# Approximate values from a learned model for real and hypothetical materials (not first-principles results)

crystal, symmetry, functional, Fröhlich polaron coupling constant for holes
Ca3V2O8, Cmce, ML-r2SCAN meta-GGA, 6.3
AsCdSbSn, Cc, ML-r²SCAN+rVV10 and r²SCAN, 0.098
Ca4SeTe3, P2/c, ML-r²SCAN+rVV10 and r²SCAN, 1.31
Al2HfO7Zn2, Cm, ML-r2SCAN meta-GGA, 4.7
Ge3O10Sr2Ti, Pnma, ML-r2SCAN meta-GGA, 7.5
Mo2O7Zn, P2_1, ML-r2SCAN meta-GGA, 7.6
Cu2K2S4U, C2/m, ML-r2SCAN meta-GGA, 3.17
RbKZn2O3, P42/mnm, ML-r2SCAN meta-GGA, 6.1